Estimates from a network trained on simulations for known or invented materials (not first-principles results):

Q: What does ML-r2SCAN meta-GGA give for Rb2NaY2(PO4)3 (space group P21/c)?
A: The hole density of states mass is 11.2 m_e.

Q: What does ML-r2SCAN meta-GGA give for LiYSeS (space group R3m)?
A: The hole density of states mass is 2.21 m_e.

Q: What does ML-r2SCAN+U give for NbInCd2O6 (space group R3, no. 146)?
A: The hole density of states mass is 7.7 m_e.

Task: estimate the ML-r2SCAN+rVV10 result for (NO2)AsF6 (space group C2/m).
Answer: hole density of states mass 17.9 m_e

Task: estimate the ML-r2SCAN+rVV10 result for WGa2N4 (space group I-4, no. 82).
Answer: hole density of states mass 3.34 m_e

Task: estimate the ML-r2SCAN meta-GGA result for AgY12As3O15 (space group P2/c, no. 13).
Answer: hole density of states mass 3.03 m_e

Task: estimate the ML-r2SCAN+rVV10 result for C4H6LaN3Zn (space group I-42d, no. 122).
Answer: hole density of states mass 5.0 m_e

Q: What does ML-r2SCAN+U give for Fe31O48 (space group R3, no. 146)?
A: The hole density of states mass is 6.8 m_e.

Task: estimate the ML-r2SCAN+U result for NiCdRb2F6 (space group Fm-3m, no. 225).
Answer: hole density of states mass 8.4 m_e

Q: What does ML-r2SCAN meta-GGA give for Ba2Mg12Ge7 (space group P-3)?
A: The hole density of states mass is 0.72 m_e.

Q: What does ML-r2SCAN+rVV10 give for PdAg2ZrTh2Ba2Se9 (space group P21/m, no. 11)?
A: The hole density of states mass is 0.95 m_e.

Q: What does ML-r2SCAN meta-GGA give for PuH2CP2Se6 (space group P1, no. 1)?
A: The hole density of states mass is 3.06 m_e.